Estimated by a model fitted to DFT

tetragonal Hf5Te4(110) deposited on orthorhombic Ni2Ge(100) by ML-r2SCAN+rVV10 → work of separation 2.01 J/m2
rhombohedral RbPrSe2(10-11) deposited on tetragonal Nd2O2Te(103) by ML-r2SCAN+rVV10 → work of separation 0.65 J/m2